Estimated by a model fitted to DFT

We ran surrogate r²SCAN+rVV10 on Ba$_{3}$SnO(110) (Pm-3m)/HoMg(100) (Pm-3m) and found that its ideal work of separation (W$_{sep}$) is 1 J m-2. When Ni$_{2}$In$_{3}$(10-10) (P-3m1)/HfMo$_{2}$(110) (Fd-3m) is calculated with surrogate r²SCAN+rVV10, the ideal work of separation (W$_{sep}$) is 3.7 J m-2. We ran surrogate r²SCAN+rVV10 on Fm-3m Au(100) on P-3m1 Ba3MgNb2O9(0001) (remark: this method failed a lab check: work of separation) and found that its ideal work of separation (W$_{sep}$) is 0.9 J m-2. We ran surrogate r²SCAN+rVV10 on ZrTe$_{2}$(0001) (P-3m1)/FeNi(001) (P4/mmm) and found that its ideal work of separation (W$_{sep}$) is 1.1 J m-2. We ran surrogate r²SCAN+rVV10 on SrF$_{2}$(110) (Fm-3m)/CaSe(100) (Fm-3m) and found that its ideal work of separation (W$_{sep}$) is 0.5 J m-2. We ran surrogate r²SCAN+rVV10 on LaRh(010) (Cmcm)/NdS(100) (Fm-3m) and found that its ideal work of separation (W$_{sep}$) is 1.5 J m-2. When SrRuO$_{3}$(100) (Pnma)/YPt$_{2}$(110) (Fd-3m) is calculated with surrogate r²SCAN+rVV10, the ideal work of separation (W$_{sep}$) is 3.6 J m-2. We ran surrogate r²SCAN+rVV10 on ZrGe$_{2}$(010) (Cmcm)/La$_{2}$BiO$_{2}$(101) (I4/mmm) and found that its ideal work of separation (W$_{sep}$) is 1.8 J m-2. When Fm-3m NaH(100) on I41/a SrWO4(001) is calculated with surrogate r²SCAN+rVV10, the ideal work of separation (W$_{sep}$) is 0.4 J m-2. We ran surrogate r²SCAN+rVV10 on InS(010) (Pnnm)/ZnAs$_{2}$(010) (P2$_{1}$/c) and found that its ideal work of separation (W$_{sep}$) is 0.7 J m-2. We ran surrogate r²SCAN+rVV10 on P-6m2 NbN(10-10) on Ia-3 Ho2O3(110) (remark: this method failed a lab check: work of separation) and found that its ideal work of separation (W$_{sep}$) is 1.4 J m-2. We ran surrogate r²SCAN+rVV10 on YNiBi(110) (F-43m)/KBr(100) (Fm-3m) and found that its ideal work of separation (W$_{sep}$) is 0.4 J m-2. When Bi(0001) (R-3m)/LiGa(111) (Fd-3m) is calculated with surrogate r²SCAN+rVV10, the ideal work of separation (W$_{sep}$) is 0.6 J m-2. When Fd-3m Bi2Ir2O7(111) on P63/mmc Mg(0001) is calculated with surrogate r²SCAN+rVV10, the ideal work of separation (W$_{sep}$) is 3.1 J m-2. When Mo$_{3}$B$_{2}$(100) (P4/mbm)/CsAu(110) (Pm-3m) is calculated with surrogate r²SCAN+rVV10 (remark: this method failed a lab check: work of separation), the ideal work of separation (W$_{sep}$) is 1.5 J m-2. When Pm-3m ThRh3(111) on Fm-3m LaS(100) is calculated with surrogate r²SCAN+rVV10, the ideal work of separation (W$_{sep}$) is 2.2 J m-2. We ran surrogate r²SCAN+rVV10 on TaNi$_{2}$(110) (I4/mmm)/Mo$_{2}$N(100) (I4$_{1}$/amd) and found that its ideal work of separation (W$_{sep}$) is 4.2 J m-2. We ran surrogate r²SCAN+rVV10 on Ca$_{2}$Sn(100) (Pnma)/ZnO(10-10) (P6$_{3}$mc) and found that its ideal work of separation (W$_{sep}$) is 1.7 J m-2. We ran surrogate r²SCAN+rVV10 on Ca$_{2}$PI(10-14) (R-3m)/Li$_{2}$AgSb(110) (F-43m) and found that its ideal work of separation (W$_{sep}$) is 0.7 J m-2. When Ru(0001) on Si-ended V3Si(111) (A15 structure) is calculated with surrogate r²SCAN+rVV10 (remark: this method has passed no lab check, and failed one on pairs that react), the separation work is 4.8 J m-2. When Os(0001) on a TaN-terminated ε-Fe2N-structured Ta$_{2}$N(11−21) substrate is calculated with surrogate r²SCAN+rVV10 (remark: this method has passed no lab check, and failed one on pairs that react), the separation work is 5.2 J m-2. We ran surrogate r²SCAN+rVV10 on ZrTe$_{2}$(0001) (P-3m1)/LaMg$_{2}$(111) (Fd-3m) and found that its ideal work of separation (W$_{sep}$) is 1.3 J m-2. When Zn(0001) on an anti-anatase-structured Mo$_{2}$N(101) substrate is calculated with surrogate r²SCAN+rVV10 (remark: this method has passed no lab check, and failed one on pairs that react), the separation work is 2.2 J m-2. When ZrRh$_{3}$(100) (Pm-3m)/CaZrO$_{3}$(010) (Pnma) is calculated with surrogate r²SCAN+rVV10 (remark: this method failed a lab check: work of separation), the ideal work of separation (W$_{sep}$) is 2.5 J m-2. We ran surrogate r²SCAN+rVV10 on CuSe$_{2}$(001) (Pnnm)/MgCN$_{2}$(01-12) (R-3m) (remark: this method failed a lab check: work of separation) and found that its ideal work of separation (W$_{sep}$) is 0.4 J m-2. We ran surrogate r²SCAN+rVV10 on IrGe$_{4}$(10-11) (P3$_{1}$21)/RhTe(10-10) (P6$_{3}$/mmc) and found that its ideal work of separation (W$_{sep}$) is 1.3 J m-2. We ran surrogate r²SCAN+rVV10 on HfW$_{2}$(100) (Fd-3m)/BiOF(001) (P4/nmm) (remark: this method failed a lab check: work of separation) and found that its ideal work of separation (W$_{sep}$) is 1.6 J m-2. We ran surrogate r²SCAN+rVV10 on CoGe(100) (C2/m)/RbHoS$_{2}$(10-14) (R-3m) (remark: this method failed a lab check: work of separation) and found that its ideal work of separation (W$_{sep}$) is 0.9 J m-2. We ran surrogate r²SCAN+rVV10 on RuSb$_{2}$(010) (Pnnm)/Ba$_{3}$P$_{4}$(110) (Fdd2) and found that its ideal work of separation (W$_{sep}$) is 0.9 J m-2. We ran surrogate r²SCAN+rVV10 on Fm-3m TiC(100) on Fm-3m Rb2PbCl6(100) (remark: this method failed a lab check: work of separation) and found that its ideal work of separation (W$_{sep}$) is 0.3 J m-2. We ran surrogate r²SCAN+rVV10 on Er(10-10) (P6$_{3}$/mmc)/MgCu$_{2}$(100) (Fd-3m) and found that its ideal work of separation (W$_{sep}$) is 2.7 J m-2. We ran surrogate r²SCAN+rVV10 on WB(001) (I4$_{1}$/amd)/ScNi$_{2}$(100) (Fd-3m) and found that its ideal work of separation (W$_{sep}$) is 4.5 J m-2.